Estimated by a model fitted to DFT

formula & functional & remark & W$_{sep}$ [J/m^2] \\
\hline
SrO(110)–Pt$_3$Sn(111) interface & ML-predicted r2SCAN+rVV10 & this method failed a lab check: a work of adhesion's change between two substrates & 1.61 \\
rhombohedral InSe(0001) with a monoclinic YTaO$_4$(010) overlayer & ML-predicted r2SCAN+rVV10 & - & 0.31 \\
cubic GaSb(110) with an orthorhombic K$_2$PtS$_2$(011) overlayer & ML-predicted r2SCAN+rVV10 & - & 0.27 \\
rhombohedral Ga$_2$O$_3$(01$\bar{1}$2) with a cubic TiRu(111) overlayer & ML-predicted r2SCAN+rVV10 & this method failed a lab check: work of separation & 3.17 \\
P63/mmc Ta2AlC(0001) on I4/mmm WSi2(110) & ML-predicted r2SCAN+rVV10 & - & 5.21 \\
Pbcn FeAl3Si2(001) on Fd-3m Si(100) & ML-predicted r2SCAN+rVV10 & this method failed a lab check: work of separation & 2.28 \\
Pnma PtSi(011) on Fm-3m CaO(100) & ML-predicted r2SCAN+rVV10 & this method failed a lab check: work of separation & 1.53 \\
Cmcm VB(010) on I41/amd WB(112) & ML-predicted r2SCAN+rVV10 & - & 5.13 \\
Cu$_2$O(111)–Ag(001) interface & ML-predicted r2SCAN+rVV10 & this method failed a lab check: a work of adhesion's change between two substrates & 1.68 \\
cubic ScNi$_2$(110) with a TiSi$_2$(010) (Cmcm) overlayer & ML-predicted r2SCAN+rVV10 & - & 4.43 \\
cubic NbIr$_3$(100) with a trigonal TiTe$_2$(0001) overlayer & ML-predicted r2SCAN+rVV10 & - & 2.04 \\
tetragonal SnF$_4$(001) with a tetragonal CoPt(001) overlayer & ML-predicted r2SCAN+rVV10 & this method failed a lab check: work of separation & 1.03 \\
C2/c LaNbO4(22-1) on Immm Sr2PdO3(001) & ML-predicted r2SCAN+rVV10 & - & 1.07 \\
tetragonal AlGaAs$_2$(100) [zincblende (110)] with a cubic LiZnP(110) overlayer & ML-predicted r2SCAN+rVV10 & - & 1.73 \\
cubic V(110) with a monoclinic NbSe$_3$(001) overlayer & ML-predicted r2SCAN+rVV10 & - & 3.2 \\
cubic FeCo(110) with a cubic Ir$_2$P(100) overlayer & ML-predicted r2SCAN+rVV10 & - & 5.07 \\
trigonal MgBe$_2$N$_2$(0001) with a trigonal MgAl$_2$C$_2$(0001) overlayer & ML-predicted r2SCAN+rVV10 & - & 0.53 \\
orthorhombic V$_3$B$_4$(110) with a cubic PrMg$_2$(100) overlayer & ML-predicted r2SCAN+rVV10 & - & 3.08 \\
Pnma PtSi(100) on P21/c Pb2O3(10-2) & ML-predicted r2SCAN+rVV10 & this method failed a lab check: work of separation & 2.55 \\
orthorhombic AgCu$_2$PS$_4$(110) with a tetragonal LuPO$_4$(110) overlayer & ML-predicted r2SCAN+rVV10 & - & 0.54 \\
trigonal Se(10$\bar{1}$0) with a hexagonal Zn(0001) overlayer & ML-predicted r2SCAN+rVV10 & this method failed a lab check: work of separation & 0.55 \\
orthorhombic Sn$_2$S$_3$(001) with a tetragonal PdHg(110) overlayer & ML-predicted r2SCAN+rVV10 & this method failed a lab check: work of separation & 0.76 \\
tetragonal La$_2$BiO$_2$(101) with an orthorhombic YGe$_3$(021) overlayer & ML-predicted r2SCAN+rVV10 & - & 1.31 \\
tetragonal zirconia-structured ZrO$_2$(101)–Fe(110) interface & ML-predicted r2SCAN+rVV10 & this method failed a lab check: a work of adhesion's change between two substrates & 1.78 \\
cubic NdPt$_2$(110) with a cubic YZn(100) overlayer & ML-predicted r2SCAN+rVV10 & - & 3.53 \\
monoclinic As$_2$Se$_3$(010) with a cubic PbS(100) overlayer & ML-predicted r2SCAN+rVV10 & - & 0.33 \\
Sc(0001) on ZnTiO3(10−14) (ilmenite structure) & ML-predicted r2SCAN+rVV10 & this method failed a lab check: a work of adhesion's change between two substrates & 3.19 \\
I4/mmm In(101) on P6222 NbSi2(0001) & ML-predicted r2SCAN+rVV10 & - & 1.82 \\
trigonal Ta$_2$C(0001) with a hexagonal La$_{10}$Si$_8$O$_3$(10$\bar{1}$0) overlayer & ML-predicted r2SCAN+rVV10 & - & 3.01 \\
tetragonal TiH$_2$(112) with a cubic CoSi(100) overlayer & ML-predicted r2SCAN+rVV10 & - & 2.67 \\
orthorhombic LaFeO$_3$(110) with a tetragonal TaO$_2$(101) overlayer & ML-predicted r2SCAN+rVV10 & this method failed a lab check: work of separation & 2.39 \\
hexagonal BaAgP(10$\bar{1}$0) with a cubic Ni(111) overlayer & ML-predicted r2SCAN+rVV10 & this method failed a lab check: work of separation & 1.9 \\